Estimated by a model fitted to DFT

ML-r²SCAN+rVV10 gives a monoclinic Nb<sub>2</sub>Se<sub>3</sub>(10-1)/tetragonal AlInAs<sub>2</sub>(112) [zincblende (110)] stack (remark: this method failed a lab check: work of separation) a work of separation of 0.3 J/m².

ML-r²SCAN+rVV10 predicts that an orthorhombic CsCuO(110)/tetragonal ZnF<sub>2</sub>(101) stack has a work of separation of 0.47 J/m².

ML-r²SCAN+rVV10 gives P63/mmc NiAs(10-10) on R-3m PtCoO2(01-12) a work of separation of 1.38 J/m².

ML-r²SCAN+rVV10 gives a NaCl-type ErAs(100)/cubic LaPt<sub>2</sub>(100) stack a work of separation of 1.96 J/m².

ML-r²SCAN+rVV10 predicts that a MAX-phase Zr<sub>2</sub>InN(0001)/CaFe2O4-type SrIn<sub>2</sub>O<sub>4</sub>(001) stack (remark: this method failed a lab check: work of separation) has a work of separation of 3.81 J/m².

ML-r²SCAN+rVV10 gives a spinel ZnCr<sub>2</sub>O<sub>4</sub>(111)/spinel Mg<sub>2</sub>GeO<sub>4</sub>(111) stack a work of separation of 2.93 J/m².

ML-r²SCAN+rVV10 gives I41/amd YSi2(001) on P42/mnm TaO2(110) a work of separation of 1.29 J/m².

ML-r²SCAN+rVV10 predicts that an α-W(110)/monoclinic Bi<sub>2</sub>In<sub>4</sub>S<sub>9</sub>(100) stack (remark: this method failed a lab check: work of separation) has a work of separation of 1.67 J/m².

ML-r²SCAN+rVV10 gives a cubic TiC(100)/trigonal TiS<sub>2</sub>(0001) stack (remark: this method failed a lab check: work of separation) a work of separation of 0.78 J/m².

ML-r²SCAN+rVV10 gives a C49 ZrSi<sub>2</sub>(010)/cubic Ir(111) stack a work of separation of 5.21 J/m².

ML-r²SCAN+rVV10 gives a tetragonal CoSn<sub>2</sub>(100)/trigonal SnS<sub>2</sub>(0001) stack (remark: this method failed a lab check: work of separation) a work of separation of 0.44 J/m².

ML-r²SCAN+rVV10 predicts that an AlB2-type YSi<sub>2</sub>(10-11)/hexagonal PtSb(10-11) stack has a work of separation of 2.35 J/m².